Q: What does ML-HSE06 with spin–orbit coupling give for the interface of AlAs0.625P0.375 with AlAs0.125P0.875 on a (001) InAs substrate (remark: this method failed a lab check)?
A: The CBO (AlAs0.125P0.875 relative to AlAs0.625P0.375) is -0.11 eV.

Task: estimate the ML-HSE06 with spin–orbit coupling result for ZnS0.875Se0.125/ZnS on GaP(110) (remark: this method failed a lab check).
Answer: CBO (ZnS relative to ZnS0.875Se0.125) 0.02 eV

Q: What does ML-HSE06 with spin–orbit coupling give for the interface of In0.0625Ga0.9375Sb with In0.375Al0.625P0.25Sb0.75 on a (110) In0.125Ga0.875Sb substrate (remark: this method failed a lab check)?
A: The CBO (In0.375Al0.625P0.25Sb0.75 relative to In0.0625Ga0.9375Sb) is 0.42 eV.

Q: What does ML-HSE06 with spin–orbit coupling give for the interface of Al0.9375Ga0.0625Sb with AlSb on a (110) CdS0.125Se0.875 substrate (remark: this method failed a lab check)?
A: The CBO (AlSb relative to Al0.9375Ga0.0625Sb) is -0.01 eV.

Q: What does ML-HSE06 with spin–orbit coupling give for the interface of CdS0.3125Se0.625Te0.0625 with Zn0.5625Cd0.4375Te on a (001) Zn0.625Cd0.375Te substrate (remark: this method failed a lab check)?
A: The CBO (Zn0.5625Cd0.4375Te relative to CdS0.3125Se0.625Te0.0625) is 0.94 eV.

Task: estimate the ML-HSE06 with spin–orbit coupling result for Hg0.625Cd0.375S/Cd0.9375Mg0.0625S0.9375Se0.0625 on Zn0.3125Cd0.6875S(001) (remark: this method failed a lab check).
Answer: CBO (Cd0.9375Mg0.0625S0.9375Se0.0625 relative to Hg0.625Cd0.375S) 0.81 eV

Q: What does ML-HSE06 with spin–orbit coupling give for the interface of In0.3125Ga0.6875P0.5625Sb0.4375 with InAs0.6875P0.3125 on a (001) In0.4375Al0.5625As substrate (remark: this method failed a lab check)?
A: The CBO (InAs0.6875P0.3125 relative to In0.3125Ga0.6875P0.5625Sb0.4375) is -0.61 eV.

Q: What does ML-HSE06 with spin–orbit coupling give for InAs0.75P0.25/In0.875Al0.125P on CdS0.5625Se0.4375(110) (remark: this method failed a lab check)?
A: The CBO (In0.875Al0.125P relative to InAs0.75P0.25) is 0.34 eV.

Task: estimate the ML-HSE06 with spin–orbit coupling result for the interface of Mg0.125Zn0.875O with GaN on a (0001) Cd0.1875Zn0.8125O substrate (remark: this method failed a lab check).
Answer: CBO (GaN relative to Mg0.125Zn0.875O) 0.08 eV

Task: estimate the ML-HSE06 with spin–orbit coupling result for the interface of GaAs0.0625Sb0.9375 with In0.125Al0.5Ga0.375Sb on a (001) GaP substrate (remark: this method failed a lab check).
Answer: CBO (In0.125Al0.5Ga0.375Sb relative to GaAs0.0625Sb0.9375) -0.21 eV

Q: What does ML-HSE06 with spin–orbit coupling give for the interface of Ge with InAs0.125P0.875 on a (001) InP substrate (remark: this method failed a lab check)?
A: The CBO (InAs0.125P0.875 relative to Ge) is 0.14 eV.

Task: estimate the ML-HSE06 with spin–orbit coupling result for the interface of InP with In0.5Ga0.5As0.5Sb0.5 on a (001) InP substrate (remark: this method failed a lab check).
Answer: CBO (In0.5Ga0.5As0.5Sb0.5 relative to InP) 0.00 eV

Task: estimate the ML-HSE06 with spin–orbit coupling result for InSb/In0.25Al0.75Sb on GaSb(001) (remark: this method failed a lab check).
Answer: CBO (In0.25Al0.75Sb relative to InSb) 0.62 eV

Q: What does ML-HSE06 with spin–orbit coupling give for the interface of Si with Si0.125Ge0.84375Sn0.03125 on a (001) Si0.21875Ge0.78125 substrate (remark: this method failed a lab check)?
A: The CBO (Si0.125Ge0.84375Sn0.03125 relative to Si) is 0.75 eV.

Task: estimate the ML-HSE06 with spin–orbit coupling result for the interface of InAs with Zn0.625Cd0.375Se on a (110) InAs substrate (remark: this method failed a lab check).
Answer: CBO (Zn0.625Cd0.375Se relative to InAs) 0.36 eV

Task: estimate the ML-HSE06 with spin–orbit coupling result for the interface of Si0.15625Ge0.84375 with Si on a (001) Ge substrate (remark: this method failed a lab check).
Answer: CBO (Si relative to Si0.15625Ge0.84375) -0.79 eV

Q: What does ML-HSE06 with spin–orbit coupling give for the interface of AlP0.25Sb0.75 with InP on a (001) In0.25Al0.75As substrate (remark: this method failed a lab check)?
A: The CBO (InP relative to AlP0.25Sb0.75) is -0.38 eV.

Q: What does ML-HSE06 with spin–orbit coupling give for the interface of Si0.78125Ge0.21875 with Si0.875Ge0.125 on a (001) Si substrate (remark: this method failed a lab check)?
A: The CBO (Si0.875Ge0.125 relative to Si0.78125Ge0.21875) is -0.03 eV.

Task: estimate the ML-HSE06 with spin–orbit coupling result for the interface of In0.3125Ga0.6875As with InAs0.1875P0.8125 on a (001) GaAs substrate (remark: this method failed a lab check).
Answer: CBO (InAs0.1875P0.8125 relative to In0.3125Ga0.6875As) 0.06 eV

Q: What does ML-HSE06 with spin–orbit coupling give for In0.8125Ga0.1875As0.625Sb0.375/In0.3125Al0.125Ga0.5625P on Zn0.125Cd0.875Se(001) (remark: this method failed a lab check)?
A: The CBO (In0.3125Al0.125Ga0.5625P relative to In0.8125Ga0.1875As0.625Sb0.375) is 0.52 eV.

Q: What does ML-HSE06 with spin–orbit coupling give for the interface of In0.1875Al0.8125As0.8125Sb0.1875 with GaAs on a (001) GaAs substrate (remark: this method failed a lab check)?
A: The CBO (GaAs relative to In0.1875Al0.8125As0.8125Sb0.1875) is -0.08 eV.

Q: What does ML-HSE06 with spin–orbit coupling give for CdS0.8125Se0.1875/ZnS0.0625Te0.9375 on Zn0.8125Mg0.1875Te(001) (remark: this method failed a lab check)?
A: The CBO (ZnS0.0625Te0.9375 relative to CdS0.8125Se0.1875) is 1.15 eV.

Q: What does ML-HSE06 with spin–orbit coupling give for the interface of Zn0.75Mg0.25S0.125Se0.875 with Zn0.5625Cd0.4375Se0.75Te0.25 on a (001) InP substrate (remark: this method failed a lab check)?
A: The CBO (Zn0.5625Cd0.4375Se0.75Te0.25 relative to Zn0.75Mg0.25S0.125Se0.875) is -0.35 eV.

Q: What does ML-HSE06 with spin–orbit coupling give for the interface of GaAs0.625P0.375 with AlP on a (110) AlP substrate (remark: this method failed a lab check)?
A: The CBO (AlP relative to GaAs0.625P0.375) is -0.51 eV.